Approximate values: calculated results with some random noise added.

The lowest energy found relative to the nearest pair (charge -2, 4.31 Å apart) that approximate r2SCAN assigns to a pair made of an In vacancy and F at the O position in bixbyite In2O3 (Ia-3) is about 0.7 eV.
For a pair made of P at the Si position and C at the O position in low quartz (SiO2), we find the approximate PBE0 transition level above valence band (+1/0) to be about 3.4 eV.
We consider S on O's site next to W on Hf's site in monoclinic HfO2 (P21/c) (remark: a level of S_O–W_Hf may be missing), for which the approximate PBE0 transition level above valence band (+2/+1) is 3.0 eV.
For R-3m Ca2AsI(0001) on P-3m1 CaMg2As2(0001), approximate r2SCAN+rVV10 gives the work of separation as 0.3 J/m².
If approximate HSE06 + SOC is used for Al_Si at the a-Ti0.50Si0.50/Si contact (plane 2, site 1, 4 Si neighbours, sample 23), the resulting segregation energy from the bulk is about -0.45 eV.
The approximate r2SCAN+rVV10 with HSE06 band edges data give the electron barrier from the lower sheet into the upper for a vertical CdCl2/YOBr heterostructure of monolayers as -1.59 eV.
The conduction offset (film less substrate) that approximate r2SCAN+rVV10 with HSE06 band edges assigns to MoO3 (100) deposited on HgCdTe2 (100) [zincblende (110)] is -0.56 eV.
This section concerns Se_Ge or Se_Si at the interface between Si and the Si0.75Ge0.25(001) substrate (0.83×10¹⁴ per cm²) (remark: the alloy is an ordered stand-in), whose segregation energy (from the interior of Si0.75Ge0.25) in approximate r2SCAN is 0.0 eV.
For reference, the approximate r2SCAN+rVV10 with HSE06 band edges electron barrier for LaTe (100)/RuSi (100) (remark: this method failed a lab check: a barrier's change between two metals on one substrate) is 0.34 eV.
If approximate HSE06 is used for F on S's site next to interstitial H in 2H-MoS2 (P63/mmc), the resulting metastable transition level above valence band (+2/+1) is about 0.84 eV.
Estimated migration barrier (within the (0 0 1) plane) for S migration by the interstitial mechanism in AlN (P63mc, wurtzite, charge -2) (remark: r2SCAN's barrier changed by +0.35 eV from the smaller supercell to the larger, so it may not be converged in the cell's size) (approximate r2SCAN): 0.4 eV.
In approximate HSE06, the energy relative to the main interface site (as an interstitial, in the interface) associated with the In0.25Ga0.75N/GaN(0001) heterojunction with an interfacial Cl interstitial (2.85×10¹⁴ per cm²) is about 0.01 eV.
Next is a pair made of the H interstitial and Al on a lattice site in C (Fd-3m), where approximate HSE06 puts the binding energy (positive if they attract) (between neutral defects) at about 2.72 eV.
Here the energy relative to the main interface site (in place of Ga, in the eighth atomic layer of In0.5Ga0.5P) for substitutional B on the Al, Ga or In site at the In0.5Al0.5P/In0.5Ga0.5P(001) heterointerface (1.55×10¹⁴ per cm²) is given by approximate r2SCAN as about 0.04 eV.
The approximate HSE06 number for the binding energy (positive if they attract) (between neutral defects) of a pair made of Zn at the Ga position and Hf at the Ga position in monoclinic Ga2O3 is about 4.59 eV.
The shift of the electron barrier for the In-for-Si substitution in layer 3 of a-Ni0.50(Si,Ge)0.50/Si0.5Ge0.5 interface sample 4 (site 2, NN: 3 Ge + 1 Si), according to approximate r2SCAN (VASP, relaxed, spin orbit: False), is 0.1 eV.
Q: What is the approximate r2SCAN+rVV10 work of separation for cubic perovskite-type KTaO3 (110) covered by Rh (001) (remark: this method failed a lab check: a work of adhesion's change between two substrates)? A: 0.79 J/m².
